Machine-learning estimates, not calculations

Ga2O3 in C2/m, Si_i(0), β-phase; estimated HSE06; migration enthalpy: 0.59 eV
garnet Y3Al5O12, interstitially diffusing S in charge state -2; ML-predicted HSE06; long-range migration barrier: 1.17 eV